Wherever a method is named below, the value is a machine-learned estimate of what it would give, not a calculation or measurement. Some random noise has been added.

Going by ML-predicted r2SCAN, the interface segregation energy (referenced to the dopant inside the semiconductor, negative if the best interface site attracts it) for an interstitial Zn atom at an interface site in the Sc5Si3/Si(111) stack (remark: an idealized interface) should be -1.6 eV.
[ML-predicted r2SCAN+rVV10] The film-substrate work of separation (including relaxation, with the impurity remaining on the surface where it is more stable) for a film of Rh(111) on rhombohedral perovskite-type LaAlO3(10-14) with 6.6 atoms/nm² of Mg at the interface (remark: this method failed a lab check: a work of adhesion's change between two substrates) is 1.5 J/m2.
ML-predicted HSE06 pair binding strength (energy by which the neutral pair lies below its separate neutral constituents) for SiGe, ordered as zinc blende (the real alloy is random) containing one H atom in place of a host Ge atom and Hf on the Ge sublattice as nearest neighbours: 2.6 eV.
Q: What is the ML-predicted r2SCAN dopant segregation energy (positive if the dopant prefers the semiconductor interior to every interface site) for the Na_i defect at the Si3Ge(001) face beneath a layer of amorphous Al0.5Ca0.5O0.91N0.23 (remark: an idealized interface; a learned potential made the glass)? A: -2.0 eV.
The ML-predicted HSE06 prediction for the incremental binding energy (separate cluster and interstitial minus the combined complex, all neutral) of interstitial B bound to a vacancy with one Te on neighbouring lattice sites in silicon is about 6.12 eV.
This section concerns the Sb(0001)-on-Re-ended ReB2(0001) (rhenium diboride structure) interface carrying 1.4e15 O atoms per square centimetre (remark: not checked against measurements), whose work of separation in ML-predicted r2SCAN is 0.1 J/m².
For the segregation energy (energy change on moving the dopant from inside the semiconductor to its most stable interface site) for substitutional N where Ag meets SiGe(001) (remark: an idealized interface), the ML-predicted r2SCAN value is about -1.5 eV.
The ML-predicted r2SCAN number for the energy of segregation (dopant at the optimal interface site minus dopant in the semiconductor) of the amorphous Al0.6Si0.4O1.7/Si(001) heterointerface hosting N at a site normally held by Si (remark: an idealized interface; a learned potential made the glass) is about -1.6 eV.
Estimated work of adhesion (energy per area to part the interface into relaxed surfaces, leaving the impurity where the energy is lower) for an overlayer of Pt(111) on LiNbO3(11-20) (lithium niobate structure) with Ti impurities at 1.3e15 cm⁻² at the buried interface (remark: this method failed a lab check: a work of adhesion's change between two substrates) (ML-predicted r2SCAN+rVV10): about 3.1 J/m².
Using ML-predicted HSE06, we find that the defect-defect binding energy for GaP (F-43m) with a single Hf interstitial sitting right next to a single Zn interstitial (remark: all defects neutral) is about 0.5 eV.
